Surrogate-model predictions

We ran surrogate r2SCAN+rVV10 on P42/mnm MoO2(100) on Pn-3m Ag2O(100) (remark: this method failed a lab check: work of separation) and found that its separation work is 2.5 J m⁻².
We ran surrogate r2SCAN+rVV10 on cubic YZn(100)/cubic Cu3Au(100) and found that its separation work is 3.7 J m⁻².
We ran surrogate r2SCAN+rVV10 on hexagonal Sr(0001)/cubic RuAl(110) and found that its separation work is 2.2 J m⁻².
We ran surrogate r2SCAN+rVV10 on cubic NbRh3(100)/cubic Al(110) and found that its separation work is 5.3 J m⁻².